Surrogate-model predictions

bixbyite Y2O3, one Zr atom in place of a host Y atom in the first coordination shell of a single Sc atom replacing Y | surrogate HSE06 (remark: shallow levels aren't counted) | distance of the +2/+1 level below the conduction band 5.31 eV